Estimates, from a fitted model

Columns: ML-estimated band gap [eV]; ML-estimated thermal conductivity [W/(cm K)]
Na5LiSe12 is 1.74 0.0073
Ge0.15Si0.85O2 is 7.46 0.0386
Gd3WO6F3 is 4.07 0.0174
DyRe3H6O15 is 3.66 0.0161
Na0.94Cs0.06H is 5.17 0.0400
MnC1.98O0.02S2N2 (space group #12) is 4.24 0.0364
KNaP2H4C3 is 3.27 0.0195
Ba3HoFe3O9 is 2.05 0.0297
RbLiMoO4 (lithium rubidium molybdate) is 4.42 0.0169
FeAsSe3 is 0.78 0.0313
Mg0.4Cd2.6P2 is 0.93 0.0208
In0.7Cu0.5Se3.3 is 1.20 0.0130
Mg0.98Sr0.02Cl2 is 7.56 0.0366
CdS0.27Te0.73 is 1.48 0.0207
CsBa2Nb3O2.5S7.5 is 1.86 0.0077
Cu3P0.6As0.4S4 (space group #31) is 1.78 0.0188
CaEuS2 (space group #63) is 2.13 0.0321
Cd2TeO (space group P63mc) is 1.09 0.0173
CaSb2Te4 is 0.48 0.0098
SnH6CI2.94Br0.06N3 is 2.05 0.0119
TbBSO2 is 3.89 0.0395
Bi0.6Sb1.4S3 is 1.41 0.0083
Sr2NiO3 is 2.01 0.0350
OsIN is 1.10 0.075